# A fitted model's guesses for materials that may not exist (not calculations)

crystal	space group	case	theory	remark	result
CuZn2P2O8	No. 2	-	ML-r²SCAN+U and HSE06	-	high-frequency dielectric constant 2.99
platinum manganese (110) on top of hexaindium heptasulfide (001)	-	-	ML-r²SCAN+rVV10	this method failed a lab check	work of separation per unit area 1.66 J/m2
amorphous In0.55Ge0.35W0.1O1.825	-	-	ML-r²SCAN+rVV10	a learned potential made the glass	gravimetric density 6.04 g/cm3
Pnma GeSe(100) on Pm-3m PrB6(111)	-	-	ML-r²SCAN+rVV10	this method failed a lab check	work of separation per unit area 0.63 J/m2
W2PtCdSe8	No. 132	-	ML-HSE06+D3	-	formation enthalpy -0.33 eV atom⁻¹
vanadium disilicide (11−21) (C40 structure) with an indium (101) overlayer	-	-	ML-r²SCAN+rVV10	this method failed a lab check	interface separation energy 1.61 J/m2
InSrAs	No. 62	-	ML-PBEsol	-	resistivity ρ at 300 K 64 micro-ohm cm
GaP0.3125As0.6875/Al0.5Ga0.5As0.6875Sb0.3125 heterojunction, (001) orientation, at the in-plane lattice constant of InP	-	-	ML-HSE06+SOC	this method failed a lab check	valence-band offset (GaAs0.6875P0.3125 minus Al0.5Ga0.5As0.6875Sb0.3125) 0.04 eV
Ba4SbN	C2/c	(11-1) surface	ML-r2SCAN	-	electron work function 2.27 eV
Pt2YBaAs2	No. 164	-	ML-r2SCAN	-	B_0 94 GPa
monolayer antimonene on Bi(01-12)	-	-	ML-r²SCAN+rVV10 with HSE06 band edges	this method failed a lab check	electron injection barrier 0.72 eV
ZrCu2Ce6O16	No. 70	-	ML-r²SCAN+U and HSE06	-	ε(0) 29.7
NpCu2Li2Se4	No. 12	-	ML-HSE06	-	high-frequency dielectric constant 7.29
(001)-oriented MgPdIn surface	No. 63	-	an ML model of the study of adsorption in HSE06+D4 (starting from r²SCAN's structures)	-	energy change on hydrogen adsorption using the HSE06 hybrid functional with Grimme's D4 dispersion -0.21 eV
Au9Zn7AlTi5Ca6	No. 38	-	ML-r2SCAN	-	Drude plasma frequency 2.21 eV
Zr6Y10C5Se11	No. 10	-	ML-r2SCAN	-	estimated E_gap 0.00 eV
Ga2Sr2Se2S3	No. 164	-	ML-r²SCAN and r²SCAN+rVV10	-	ε(0) 9.4
Rh3LaSb	No. 63	-	ML-r2SCAN	-	Drude plasma frequency 2.81 eV
La3TaO7 (110)/bismuth telluride (0001) interface	-	-	ML-r²SCAN+rVV10 with HSE06 band edges	-	valence-band offset (La3TaO7 minus Bi2Te3) -0.96 eV
lutetium on InAlAs2 (001)	-	-	ML-r2SCAN	-	interfacial energy γ -2.56 J/m2
La2S5	No. 60	As incorporated on the S sublattice	ML-HSE06	further charges may be stable	ε(+/0) − E_v 0.39 eV
C14H11BrN2O4	P-1	(101) surface	ML-r2SCAN	-	valence band maximum below the vacuum level 5.75 eV
bilayer ZrS	-	-	ML-r²SCAN+rVV10	this method failed a lab check	separation energy per unit area 0.480 J/m2
HfZr2ZnC2N2	No. 47	-	ML-r2SCAN	-	shear modulus G 146 GPa
TiNi on InP(001)	-	-	ML-r²SCAN with HSE06 band edges	this method failed a lab check	electron injection barrier 0.26 eV
Al3Nb3Pu2	No. 47	-	ML-r2SCAN	-	estimated E_gap 0.00 eV
Li2Mn(SO4)2	P21/c	-	ML-r²SCAN+U and HSE06	-	ε(0) 5.92
Hg0.4375Mg0.5625S/Al0.75Ga0.25As0.9375P0.0625 on GaAs(001)	-	-	ML-HSE06+SOC	this method failed a lab check	conduction-band offset (Al0.75Ga0.25As0.9375P0.0625 minus Hg0.4375Mg0.5625S) 0.91 eV
amorphous As56Se44	-	-	an ML model of a learned potential	-	specific mass 4.30 g/cm3
(110)-oriented Co2ZrH4 surface	No. 227	-	ML-r2SCAN	-	electron work function 4.02 eV
indium phosphide/zinc telluride heterojunction, (001) orientation, at the in-plane lattice constant of InP	-	-	ML-HSE06+SOC	this method failed a lab check	valence-band offset (InP minus ZnTe) -0.54 eV
GaNa3Sb2	No. 72	-	ML-HSE06	-	estimated E_gap 0.76 eV